Calculated results with some random noise added

crystal; case; method; result
diamond (C); pair made of germanium at a substitutional site and aluminum at a substitutional site; approximate HSE06; trap level Et − Ev (0/1-) 2.98 eV
4H-SiC; pair made of a scandium substitutional on silicon and a phosphorus substitutional on silicon; approximate HSE06; trap level Et − Ev (1+/0) 0.05 eV